Predictions of a model fitted to DFT for materials that may not exist (not first-principles results)

Calculations on the (21-30) surface of SrHg2 (P6/mmm) with ML-DFT (r2SCAN) yield a workfunction of 3.1 eV.

With ML-DFT (r2SCAN), we obtain for the (101̄) surface plane of Pd₂Co intermetallic (C2/c) a workfunction of 4.7 eV.

Calculations on the (101) surface plane of Cd₃In₃Sn₂Pt₃ intermetallic (I4̄m2) with ML-r2SCAN+rVV10 yield a workfunction of 4.3 eV.

With ML-r2SCAN+rVV10, we obtain for the (101̄0) surface plane of Ba₂Au₂BiAs (barium gold bismuth arsenide) (P6̄m2) a workfunction of 3.3 eV.